These calculated values have been blurred a little, so none is exact.

Result for the O_{i}-O_{i} complex in c-In2O3, approximate HSE06 level, transition level above valence band (0/-2): 2.2 eV.
If approximate HSE06 is used for C on O's site next to W on Hf's site in HfZrO4 (Pc, an ordered alloy), the resulting binding energy (positive if they attract) (between neutral defects) is 3.5 eV.
In the case of F on O's site next to Na on Sr's site in tetragonal SrTiO3 (I4/mcm) (remark: sensitive to the host's soft mode; the perfect host can distort, which the reference lacks), the lowest energy found relative to the nearest pair (charge 0, 4.84 Å apart) from approximate r2SCAN is -0.04 eV.
The predicted hole barrier for the interface between Co2Si and Si(111), with segregated Ge (remark: this method failed its lab check), using approximate r²SCAN with HSE06 band edges, is about 0.52 eV.
Our approximate r²SCAN (VASP, relaxed) estimate of the segregation energy from the bulk for sample 3 of Si0.5Ge0.5 contacted by amorphous Ti0.62(Si,Ge)0.38 with the Si atom at site 1 of plane 5 (adjacent to 1 Ge and 3 Si) replaced by P is -0.8 eV.
The approximate r2SCAN lowest energy found relative to the nearest pair (charge 0, 4.71 Å apart) for the Si_{Al}-C_{As} complex in AlAs is 0.35 eV.
Our approximate HSE06 estimate of the metastable transition level above valence band (0/-1) for the V_{Cd}-Br_{Te} complex in CdTe is 0.13 eV.
Checked the approximate HSE06 transition level above valence band (-2/-3) for the point defect V_{N} in Si2N2O (No. 36) (remark: v_N can rearrange into a lower defect; at or just beyond a band edge in HSE06) and got about 6.41 eV.
We consider the point defect C_{O} in rutile SnO2 (No. 136) (remark: C_O(+4) may not be converged; the host may rearrange around C_O(+4)), for which the approximate r2SCAN metastable transition level above valence band (+5/+4) is -0.01 eV.
